Machine-learning estimates for materials that may not exist (not calculations).

At the ML-r2SCAN meta-GGA level, Ge1 O6 Pb2 Zr1 [Pmna] shows a highest polar LO phonon frequency of 756 cm⁻¹.
According to ML-r2SCAN+rVV10 and r2SCAN, Ag1 F1 O3 Y2 [Pc] has an electron polaron effective mass of 1.08 m_0.
At the ML-r2SCAN meta-GGA level, La2 O11 Te4 [C2/c] shows a RI of 2.05.
At the ML-r2SCAN meta-GGA level, TmRh2Si2 [I4/mmm] shows an interconnect figure of merit ρλ of 14.6 ×10⁻¹⁶ Ω m².
At the ML-GGA-PBEsol level, Cr12 Re1 Ta12 V15 [P-43n] shows an E of 199 GPa.
According to ML-r2SCAN meta-GGA, Ga2 Ir2 Mg1 Sc1 Sn2 [F-43m] has a D_calc of 9.3 g/cm^3.
At the ML-r2SCAN meta-GGA level, LiCaBO3 [P-1] shows a predicted slope of the minimum direct gap vs. ln(V/V0) of -6.27 eV.
At the ML-r2SCAN + spin-orbit coupling level, Li2 O11 Si4 Zn2 [Cmcm] shows a k-linear conduction-band spin-splitting coefficient of 0.0000 eV Å.
At the ML-r2SCAN meta-GGA level, Au1 Ba1 Pd2 [R-3m] shows a ratio of absorption cross-section to particle volume for a small sphere suspended in water at wavelengths of 700 to 1350 nm of 5.67 μm²/μm³.
According to ML-r2SCAN meta-GGA, Hf2MnRh [P4/mmm] has a R(550 nm) of 50.2 %.
According to ML-r2SCAN+rVV10, Bi1 Ga1 Se3 [Ama2] has a hole effective mass along the c axis of 1.89 m_0.
At the ML-r2SCAN+rVV10 shifted to the HSE06 gap level, C11H11N3Mg6S [Cc] shows a η_max of an ideal 0.5 μm thick solar cell (direct transitions only) of 0.0 %.
At the ML-r2SCAN meta-GGA level, Y4GeSeS2 [P2/m] shows a R(550 nm) of 28.0 %.
At the ML-r2SCAN+rVV10 level, Co1 Sn15 Te16 [Fmm2] shows a cohesive energy per atom of 3.27 eV/atom.
According to ML-r2SCAN+rVV10, Sb5 Sn4 Zn1 [I4/mmm] has a max. plasma freq. of 7.61 eV.
According to ML-r2SCAN meta-GGA, Ba1 Ga11 In1 [C2/m] has a smallest eigenvalue of the unscreened plasma frequency tensor of 5.09 eV.
According to ML-r2SCAN meta-GGA, ZrSb3Pd7O2 [C2/m] has a solar absorptivity of the opaque material of 45.5 %.
At the ML-r2SCAN meta-GGA level, Cu4Au3Ge4 [I4/mmm] shows a minimum plasma frequency of 5.96 eV.
According to ML-DD-r2SCANH with spin-orbit coupling, Sr3Cd2Si10O25 [P-6m2] has a minimum direct energy gap less the fundamental gap with the dielectric-dependent hybrid DD-r²SCANH of 0.078 eV.
At the ML-r2SCAN+rVV10 level, ThTe(100) deposited on Cr2AlC(0001) shows a Φ(ThTe) − Φ(Cr2AlC) of -0.78 eV.
According to ML-r2SCAN+rVV10, Ba1 Ga2 Ge1 Te6 [C2/c] has a hole density-of-states effective mass of 1.05 m_0.
According to ML-r2SCAN meta-GGA, GeAg4Au5 [P4/mmm] has a ratio of absorption cross-section to particle volume for a small sphere suspended in water at wavelengths of 700 to 1350 nm of 2.17 μm²/μm³.
According to ML-r2SCAN and HSE06, Li2 Mg1 Mn1 O12 Sc2 W2 [Fddd] has a highest polar LO phonon frequency of 858 cm⁻¹.
According to ML-r2SCAN meta-GGA, Mg3CuPd3Pt4N [R3m] has a volume dependence of the magnetic moment, ∂ln m/∂ln V of 3.32.